Compound	Theory	Interface energy [J/m²]
Ag on GaP(001)	ML-DFT-r2SCAN	1.0
V3Sb on AlGaN2(10-10)	ML-DFT-r2SCAN	1.6